{"compound": "Ca2PdS", "space_group": "P21/m", "method": "ML-DFT (r2SCAN)", "θ_D [K]": 320}